Properties predicted by machine learning for materials that may not exist (not first-principles results):

With ML-r2SCAN+rVV10 with HSE06 band edges, we obtain for PbS (100) deposited on Cu2SiSe3 (010) a valence band step from Cu2SiSe3 to PbS of 0.03 eV.